Estimated by a model fitted to DFT

When Ce(001)/β-silicon nitride-type Si<sub>3</sub>N<sub>4</sub>(0001) is calculated with ML-predicted r2SCAN+rVV10 (remark: this method failed its lab check), the work of interfacial separation per unit area is 2.84 J/m².
When I4/mcm CsN3(110) on P4/nmm AgLaOS(102) is calculated with ML-predicted r2SCAN+rVV10, the interface separation energy is 0.23 J/m².